Estimates from a network trained on simulations for known or invented materials.

Na4GeO4 [P-1], Cr on Ge's site
functional: ML-r2SCAN with HSE06 band edges
remark: further charges may be stable
(+/0) charge transition level above the VBM: 2.7 eV

TeAlSiAs3 [C2221]
functional: ML-HSEsol
total (electronic + ionic) dielectric constant: 11

amorphous tin indium germanium oxide (In/(Sn+In+Ge) = 0.24, Ge/(Sn+In+Ge) = 0.22)
functional: ML-r2SCAN+rVV10
remark: a learned potential made the glass
formation energy E_f: -1.7 eV/atom

Sr2AgAu [P4mm]
functional: ML-r2SCAN
bulk resistivity at room temperature: 17 micro-ohm cm

amorphous As-Se-Te-Ga-Si (34 at.% Se, 7 at.% Te, 6 at.% Ga and 6 at.% Si, balance As)
functional: an ML model of a learned potential
dens.: 4.4 g cm⁻³

Li4TaV3O12 [R3], Mg on Li's site, in the growth that favours it most
functional: ML-r2SCAN with HSE06 band edges
remark: further charges may be stable
ΔH_f (E_F = E_VBM + E_g/2): -0.8 eV

GaN/amorphous Ti0.6Ta0.4O1.34N0.57 interface
functional: ML-r2SCAN with hybrid band edges
remark: a learned potential made the glass; this method failed a lab check
electron injection barrier: 0.3 eV

Fm-3m SrTe(100) on C2/c Y2MoO6(010)
functional: ML-r2SCAN+rVV10 with HSE06 band edges
valence band lineup (SrTe measured from Y2MoO6): 2.6 eV

Ti4W6O25 [I-4]
functional: ML-r2SCAN+U
compression modulus: 136 GPa

Nb3In2Cu5F30 [P-1]
functional: ML-HSE06
optical permittivity ε_opt: 2.5

H-terminated diamond(110)–Pd2Si interface
functional: ML-r2SCAN
interfacial energy: 0.4 J m-2

FeB-type ZrGe(110)/monoclinic Pb2O3(10-1) stack
functional: ML-r2SCAN+rVV10
remark: this method failed a lab check
separation work: 3.3 J m-2

Pd [I4/mmm], Sc as a dilute alloying solute
functional: ML-r2SCAN
heat of solution with respect to the pure elemental solute: -3.7 eV

AgAlZrS4 [I-4]
functional: ML-r2SCANh
total (electronic + ionic) dielectric constant: 8

NaMg5Ga12O30 [Amm2], (100) surface plane
functional: ML-r2SCAN
surface energy σ: 0.9 J m-2

Sr3LaBiB2O9 [R3m]
functional: ML-HSE06
predicted bandgap energy: 4.2 eV

Na2Cd3S6 [P1]
functional: ML-r2SCAN+rVV10
hole effective mass: 1.8 mₑ

Bi3Cu on amorphous Al2O3 with 7 O/nm² between them
functional: ML-r2SCAN
remark: a learned potential made the glass; this method failed a lab check
EWF: 5.2 eV

Pt4InC2Sb [P-6m2]
functional: ML-r2SCAN
E_form: -0.1 eV/atom

Pr4CuS3 [I4/mmm]
functional: ML-r2SCAN
remark: 4f levels left out
predicted bandgap energy: 0.0 eV

Sc5SiTe4 [I4/m]
functional: ML-r2SCAN
bulk resistivity at room temperature: 40 micro-ohm cm

ScHfN2 [P4/mmm]
functional: ML-r2SCAN
predicted bandgap energy: 0.0 eV

amorphous SiO2/HfO2 gate stack with 3.6×10¹⁴ cations/cm² in its BeO_x dipole layer
functional: ML-r2SCAN
remark: a learned potential made the glass; this method failed a lab check; the HfO2 is largely crystalline
ΔV_T: 0.05 V

SnTa2O6 [C2/c], W on Ta's site, in the growth that favours it most
functional: ML-r2SCAN with HSE06 band edges
remark: further charges may be stable
ΔH_f (E_F = E_VBM + E_g/2): 0.4 eV